Machine-learning estimates, not calculations

{"compound": "monoclinic ZrO2", "space_group": "P21/c", "system": "Si_Zr-N_i pair", "method": "surrogate HSE06", "remark": "shallow levels aren't counted", "transition level above valence band (+1/-1) [eV]": 2.66}
{"compound": "h-BN", "space_group": "P63/mmc", "system": "Cd_B substitution next to a Cl interstitial", "method": "ML-estimated HSE06", "remark": "shallow levels aren't counted", "transition level above valence band (0/-2) [eV]": 4.43}
{"compound": "β-Ga2O3", "system": "extra K atom between lattice sites immediately neighbouring Zn substituting for Ga", "method": "ML-estimated HSE06", "complex binding energy, Zn_Ga(-1) + K_i(+1) → Zn_Ga–K_i(0) [eV]": 0.73}
{"compound": "monoclinic HfO2", "system": "C_i defect and Ta occupying one Hf site on neighbouring sites", "method": "ML-estimated HSE06", "remark": "shallow levels aren't counted", "-2/-3 level below the conduction band minimum [eV]": 0.28}
{"compound": "α-Al2O3", "system": "Ba on Al's site next to a vacancy of O", "method": "ML-estimated HSE06", "binding energy evaluated at the valence band's top [eV]": 1.64}
{"compound": "wurtzite AlN", "space_group": "P63mc", "system": "As on N's site next to interstitial H", "method": "ML-estimated HSE06", "charge-conserving binding energy for As_N(0) + H_i(+1) → As_N–H_i(+1) [eV]": 0.55}
{"compound": "InGaZnO4", "space_group": "P2/m", "system": "first-neighbour pair formed by Hf occupying one In site and Nb substituting for In, an ordered alloy", "method": "surrogate HSE06", "fixed-charge binding energy (q = +3) [eV]": -0.32}
{"compound": "bixbyite Sc2O3", "system": "interstitial Hf atoms in charge state 0", "method": "ML-estimated r2SCAN", "energy barrier for diffusion (excluding formation) [eV]": 1.98}
{"compound": "tungstenite (WS2)", "space_group": "P63/mmc", "system": "Al on W's site next to Se on S's site", "method": "ML-estimated HSE06", "binding energy (positive if they attract) (between neutral defects) [eV]": 0.02}
{"compound": "3C-SiC", "space_group": "F-43m", "system": "Sn on Si's site next to vanadium (V, which isn't a vacancy) on Si's site", "method": "ML-estimated HSE06", "binding energy (positive if they attract) (Sn_Si(0) + vanadium_Si(+1) → Sn_Si–vanadium_Si(+1)) [eV]": 0.1}
{"compound": "wurtzite ZnO", "system": "one Si atom in place of a host Zn atom directly beside the Zr-on-Zn substitution", "method": "ML-estimated HSE06", "binding energy evaluated at mid-gap [eV]": -1.65}
{"compound": "zinc-blende ZnS", "system": "Cl occupying one S site paired with a single C interstitial at nearest-neighbour distance", "method": "ML-estimated HSE06", "binding energy in the neutral charge state [eV]": 1.84}
{"compound": "wurtzite GaN", "system": "Ba_Ga–V_Ga pair in the -4 charge state", "method": "ML-predicted r2SCAN", "migration barrier [eV]": 2.64}
{"compound": "α-quartz SiO2", "system": "nearest-neighbor pair of interstitial nitrogen and phosphorus on the silicon site", "method": "ML-HSE06", "fixed-charge binding energy for P_Si(+1) + N_i(0) → P_Si–N_i(+1) [eV]": 0.25}
{"compound": "B1 MgO", "system": "Cl_i-Cl_i pair", "method": "surrogate HSE06", "remark": "shallow levels aren't counted", "transition level below conduction band (-1/-2) [eV]": 1.76}
{"compound": "ZnTe", "space_group": "F-43m", "system": "Ni at an interstitial site with Zr occupying one Zn site as its nearest neighbour", "method": "ML-estimated HSE06", "E_B (neutral) [eV]": 0.32}